{"formula": "amorphous 79.5TiO₂-20.5Lu₂O₃ (mol%)", "xc": "ML-r²SCAN", "remark": "a learned potential made the glass", "static dielectric constant ε0": 23.8}
{"formula": "amorphous 88SiO₂-8BaO-4SnO₂ (mol%)", "xc": "ML-r²SCAN", "remark": "a learned potential made the glass", "static dielectric constant ε0": 5.03}
{"formula": "amorphous Cu35Bi32La19Te14 oxide", "xc": "ML-r²SCAN", "remark": "a learned potential made the glass", "static dielectric constant ε0": 20.1}
{"formula": "amorphous 59ZnO-25.4MgO-11.6Ga₂O₃-4In₂O₃ (mol%)", "xc": "ML-r²SCAN", "remark": "a learned potential made the glass", "static dielectric constant ε0": 11.8}
{"formula": "amorphous 65.8ZrO₂-26.6Al₂O₃-7.6TiO₂ (mol%)", "xc": "ML-r²SCAN", "remark": "a learned potential made the glass", "static dielectric constant ε0": 17.4}
{"formula": "amorphous 82.4Al₂O₃-14.8MgO-2.8P₂O₅ (mol%)", "xc": "ML-r²SCAN", "remark": "a learned potential made the glass", "static dielectric constant ε0": 8.3}
{"formula": "amorphous 58SnO₂-38.3ZnO-3.6Ga₂O₃ (mol%)", "xc": "ML-r²SCAN", "remark": "a learned potential made the glass", "static dielectric constant ε0": 14.4}
{"formula": "amorphous 86TiO₂-14HfO₂ (mol%)", "xc": "ML-r²SCAN", "remark": "a learned potential made the glass", "static dielectric constant ε0": 29.8}
{"formula": "amorphous 77.3HfO₂-14.7Ta₂O₅-8La₂O₃ (mol%)", "xc": "ML-r²SCAN", "remark": "a learned potential made the glass", "static dielectric constant ε0": 19.9}
{"formula": "amorphous 82.9HfO₂-13.5ZrO₂-3.6Nb₂O₅ (mol%)", "xc": "ML-r²SCAN", "remark": "a learned potential made the glass", "static dielectric constant ε0": 20.4}
{"formula": "amorphous 57.3GeO₂-19.8TiO₂-18.7WO₃-4.2Bi₂O₃ (mol%)", "xc": "ML-r²SCAN", "remark": "a learned potential made the glass", "static dielectric constant ε0": 9.2}
{"formula": "amorphous Si34S66", "xc": "ML-r²SCAN", "remark": "a learned potential made the glass", "static dielectric constant ε0": 4.75}
{"formula": "amorphous Fe68B21Zn11 oxide", "xc": "ML-r²SCAN", "remark": "a learned potential made the glass", "static dielectric constant ε0": 12.2}
{"formula": "a-Ge₁₃Sb₂₅Se₃₇Te₂₅", "xc": "ML-r²SCAN", "remark": "a learned potential made the glass", "static dielectric constant ε0": 24.3}
{"formula": "a-B₈₈N₁₂ (mass density 2.289 g cm⁻³)", "xc": "ML-r²SCAN", "remark": "a learned potential made the glass", "static dielectric constant ε0": 14.3}
{"formula": "a-Ti₀.₆₆B₀.₃₄O₁.₁₇₇N₀.₄₃₅", "xc": "ML-r²SCAN", "remark": "a learned potential made the glass", "static dielectric constant ε0": 21.3}
{"formula": "amorphous 51.5In₂O₃-36.4GeO₂-12.1SnO₂ (mol%)", "xc": "ML-r²SCAN", "remark": "a learned potential made the glass", "static dielectric constant ε0": 14.3}
{"formula": "a-Si₂₈Ag₁₀Se₆₂", "xc": "ML-r²SCAN", "remark": "a learned potential made the glass", "static dielectric constant ε0": 8.7}
{"formula": "a-Ge₃₉Si₆Te₃₇Se₁₈", "xc": "ML-r²SCAN", "remark": "a learned potential made the glass", "static dielectric constant ε0": 21.3}
{"formula": "amorphous 80Bi₂O₃-20Lu₂O₃ (mol%)", "xc": "ML-r²SCAN", "remark": "a learned potential made the glass", "static dielectric constant ε0": 22.3}
{"formula": "amorphous 91.3TeO₂-8.7Nb₂O₅ (mol%)", "xc": "ML-r²SCAN", "remark": "a learned potential made the glass", "static dielectric constant ε0": 25.9}
{"formula": "amorphous 79.4SiO₂-11.3ZrO₂-3.1B₂O₃-6.2CaO (mol%)", "xc": "ML-r²SCAN", "remark": "a learned potential made the glass", "static dielectric constant ε0": 5.21}
{"formula": "amorphous In84Pt16 oxide", "xc": "ML-r²SCAN", "remark": "a learned potential made the glass", "static dielectric constant ε0": 16.2}
{"formula": "a-Ir₁₈Ge₇₅Te₇", "xc": "ML-r²SCAN", "remark": "a learned potential made the glass", "static dielectric constant ε0": 23.7}
{"formula": "a-Hf₀.₈₅Lu₀.₀₉Si₀.₀₆O₀.₄₃₄N₁.₀₁₄", "xc": "ML-r²SCAN", "remark": "a learned potential made the glass", "static dielectric constant ε0": 24.4}
{"formula": "amorphous 75WO₃-25PbO (mol%)", "xc": "ML-r²SCAN", "remark": "a learned potential made the glass", "static dielectric constant ε0": 13.7}
{"formula": "a-Si₂₅Ge₁₅S₆₀", "xc": "ML-r²SCAN", "remark": "a learned potential made the glass", "static dielectric constant ε0": 6.96}
{"formula": "a-Si₀.₃₈Al₀.₃₄Zr₀.₂₈O₁.₅₄₄N₀.₁₉₁", "xc": "ML-r²SCAN", "remark": "a learned potential made the glass", "static dielectric constant ε0": 10.1}
{"formula": "amorphous Al87Zr13 oxynitride with 25% N", "xc": "ML-r²SCAN", "remark": "a learned potential made the glass", "static dielectric constant ε0": 11.1}
{"formula": "amorphous 39.1In₂O₃-30Ga₂O₃-12.7Y₂O₃-18.2SnO₂ (mol%)", "xc": "ML-r²SCAN", "remark": "a learned potential made the glass", "static dielectric constant ε0": 15.0}
{"formula": "amorphous 56HfO₂-29SrO-15ZrO₂ (mol%)", "xc": "ML-r²SCAN", "remark": "a learned potential made the glass", "static dielectric constant ε0": 17.1}
{"formula": "a-Ge₅₇Si₂₃Se₂₀", "xc": "ML-r²SCAN", "remark": "a learned potential made the glass", "static dielectric constant ε0": 18.0}